Estimates for ideal, clean interfaces

We ran ML-r²SCAN+rVV10 on cubic YNiSb(100)/cubic ZnTe(110) and found that its work per unit area to separate the interface into two free surfaces is 0.94 J/m^2.